Estimated by a model fitted to DFT

| crystal | functional | interface separation energy [J m-2] |
|---|---|---|
| TlInSe$_2$(100)/Ag$_2$BaSnS$_4$(100) junction | ML-predicted r²SCAN+rVV10 | 0.7 |